Neural-network predictions for possibly hypothetical materials (not calculations)

Crystal & Space group & Method & Result \\
\hline
Ca$_{2}$ZnBi$_{6}$ & C2/m, #12 & ML-r2SCAN+rVV10 & plasma frequency 3.88 eV \\
NiRh$_{2}$Ir$_{3}$ & C2/c, #15 & ML-r2SCAN & plasma frequency 4.85 eV \\
NiPtO$_{2}$ & R$\bar{3}$m, #166 & ML-r2SCAN+U & plasma frequency 5.76 eV \\
Y$_{3}$Ta$_{2}$Si$_{4}$ & C2/m, #12 & ML-r2SCAN & plasma frequency 2.38 eV \\
Tl$_{7}$NiTe$_{6}$Se$_{2}$ & Cm, #8 & ML-r2SCAN+rVV10 & plasma frequency 1.71 eV \\
Cu$_{5}$Si$_{5}$Ni$_{2}$Au$_{3}$ & P4/nmm, #129 & ML-r2SCAN & plasma frequency 4.79 eV \\
Mg$_{2}$Rh$_{5}$AuSi$_{2}$ & Pmm2, #25 & ML-r2SCAN & plasma frequency 3.96 eV \\
ZrCu$_{4}$Ga$_{3}$ & R$\bar{3}$m, #166 & ML-r2SCAN & plasma frequency 5.00 eV \\
AgGa$_{2}$Al$_{3}$ & C2/m, #12 & ML-r2SCAN & plasma frequency 8.16 eV \\
LaRuGeB & I4mm, #107 & ML-r2SCAN & plasma frequency 3.16 eV \\
Sr3Mg3Al9Sn2 & C2 & ML-r2SCAN & plasma frequency 3.43 eV \\
ordered Al$_{1.5}$Ga$_{0.5}$Co$_{3}$Au & P3m1, #156 & ML-r2SCAN & plasma frequency 4.04 eV \\
IrPd$_{3}$Sn$_{4}$ & Pm, #6 & ML-r2SCAN & plasma frequency 4.61 eV \\
Ca$_{6}$Sc$_{5}$In$_{3}$Sn$_{3}$ & P$\bar{3}$m1, #164 & ML-r2SCAN & plasma frequency 1.23 eV \\
YLu$_{8}$TiN$_{10}$ & I4/m, #87 & ML-r2SCAN & plasma energy in r2SCAN 3.28 eV \\
Zr2Ga3Ag5Sn & I4/mmm & ML-r2SCAN & plasma frequency 4.09 eV \\
MgTi2Sb2Rh7 & Pmmn & ML-r2SCAN, from the Fermi surface & mean plasma frequency 2.69 eV \\
Mn$_{5}$Ni$_{5}$Ga$_{2}$ & Amm2, #38 & ML-r2SCAN & plasma frequency 3.62 eV \\
Y$_{4}$Au$_{2}$O & Cmce, #64 & ML-r2SCAN & plasma frequency 2.14 eV \\
Hf5Al15Ru4 & Cm & ML-r2SCAN & plasma frequency 2.22 eV \\
Y$_{4}$Zn$_{10}$Pd$_{5}$Rh$_{5}$ & Pmmm, #47 & ML-r2SCAN & plasma frequency 3.46 eV \\
La$_{3}$Rh$_{3}$Bi$_{4}$ & I$\bar{4}$3d, #220 & ML-r2SCAN+rVV10, from the Fermi surface & mean plasma frequency 1.81 eV \\
HgAuGe$_{3}$ & Cmmm, #65 & ML-r2SCAN & plasma frequency 4.97 eV \\
TaPt$_{3}$Zn$_{2}$ & P4/mmm, #123 & ML-r2SCAN & plasma frequency 5.87 eV \\